Estimates, from a fitted model

compound | ML-estimated melting point T_m [kelvin]
Mg3WO6: 2113
Pr₄Mn₂O₉: 2066
Cs3Mg2Hg2Br11: 705
SnSe₀.₁₉S₁.₈₁: 1005
Ag₂HgS₄Si (#121): 1128
LaMgCo₄ (#216): 1351
Sr₃MoO₆: 2267
Pca21 SOF2: 159
RuSn: 1770
EuOs₂: 2089
Na₂ZnCl₄: 707
Rb₅AgGa₆Se₂₇: 825
Rb₃PbBr₅: 795
NdCrSn: 1563
Cs₂Se: 919
TeBr₄: 451
MnPd3.75Ni1.25: 1527
LaAg₂: 1154
Cr₂N₃Cl₁₅: 368
Tc₂W₃: 2592
LiSCN: 554
GdLaO₃ (#62): 2529
RuSb₃: 1266
Fe₉Ni₃Y: 1558